Formula  Space group  System  Functional  Remark  Result
RhPS  Pca2_1  interstitial sulfur diffusion, path: the easiest  ML-r²SCAN+rVV10 on a learned potential's paths  -  migration energy barrier 1.0 eV
In0.125Al0.1875Ga0.6875P/In0.0625Al0.9375P on Ge(110)  -  -  ML-HSE06 + SOC  this method failed a lab check  valence band offset ΔE_v (positive if lower in In0.0625Al0.9375P) 0.4 eV
Sr5Ca2Mg  Pbam  -  ML-r2SCAN meta-GGA  -  bulk modulus B_0 14 GPa
B3H39C21SeN2F9  P21  -  ML-r²SCAN+rVV10  -  modulus of rigidity (G) 5 GPa